formula	space group	system	method	remark	result
CaZnS2	R-3m	-	ML-r2SCAN	-	hole mass 0.87 m_e
Sr3Sb electrode on a-HfO2	-	-	ML-r2SCAN	a learned potential made the glass; this method failed a lab check	effective work function 3.20 eV
ZnFe(CO3)2	P-1	-	ML-HSE06	-	electronic permittivity 3.15
amorphous Co50Ge30Si11Hf9 oxide	-	-	ML-r²SCAN with HSE06's shift	a learned potential made the glass; this method failed a lab check	estimated Tauc gap 4.38 eV
NbMo2Al	Ama2	-	ML-r2SCAN	-	bulk modulus 214 GPa
a-Ge26Sb33Se22S19	-	-	ML-r²SCAN+D3	a learned potential made the glass	formation energy -0.08 eV/atom
amorphous Sc80As20 oxynitride with 38% N	-	-	ML-r2SCAN	a learned potential made the glass	formation energy -2.43 eV/atom
Cu3MoO6	Pa-3	neutral Mo monovacancy, Mo-rich	ML-r2SCAN	-	formation energy 11.54 eV
amorphous In43Si8Te34Se15	-	-	ML-r²SCAN+rVV10	a learned potential made the glass	density 5.57 g/cm³
amorphous 38.9In2O3·37.5ZnO·18.1SnO2·5.6HfO2	-	-	ML-r²SCAN+rVV10	a learned potential made the glass	density 6.73 g/cm³
C17H12N2O	P-1	at 300 K	ML-r2SCAN	-	isotopically pure lattice thermal conductivity 1.81 W/(m K)
zinc silicon arsenide	I-42d	-	ML-r2SCAN	-	mean linear thermal expansion at 300 K 6.5 ppm/K